Calculated results with some random noise added

alpha-Al2O3 in R-3c, Ca on Al's site next to Zn on Al's site / approximate HSE06 / charge-conserving binding energy for Ca_Al(-1) + Zn_Al(0) → Ca_Al–Zn_Al(-1) 0.7 eV
bixbyite Sc2O3, Mg_Sc substitution next to a vacancy on the O site / approximate HSE06 / complex binding energy for total charge +1 0.94 eV
hafnon (HfSiO4), first-neighbour pair formed by the Si_Hf substitutional defect and a single O vacancy / approximate HSE06 / stabilization energy of the pair in Si_Hf(0) + v_O(+2) → Si_Hf–v_O(+2) 1.49 eV
rutile TiO2, F_O-Nb_Ti complex / approximate HSE06 (remark: sensitive to the host's soft mode) / pair binding energy at total charge +2 -0.59 eV